Machine-learning estimates, not calculations

According to surrogate HSE, a nearest-neighbor F$_{i}$–H$_{i}$ pair in B1 MgO has a binding energy (positive if they attract) (F_i(-1) + H_i(+1) → F_i–H_i(0)) of 1.31 eV.